Estimates from a network trained on simulations for real and hypothetical materials.

When the Hf–Al antisite pair in monoclinic Hf2TiAl6O15 (C2) (charge: 0) is calculated with ML-DFT-r2SCAN, the formation energy of a pair of neighbouring anti-site defects is 0.61 eV.

When the AlGaAs (31.25% Al)/Al0.25Ga0.75As0.625Sb0.375 heterojunction, strained to ZnSe0.9375Te0.0625 (110) is calculated with ML-HSE06 + spin-orbit coupling (remark: this method failed a lab check), the conduction-band edge of Al0.25Ga0.75As0.625Sb0.375 above that of Al0.3125Ga0.6875As is 0.05 eV.

When the Au–Sc antisite pair in tetragonal ScPdAu (I4mm) (charge: 0) is calculated with ML-DFT-r2SCAN, the formation energy of a pair of neighbouring anti-site defects is 1.97 eV.

We ran ML-r2SCAN+U on Bi16CdNi7O48 (C2/m) and found that its B0 is 148 GPa.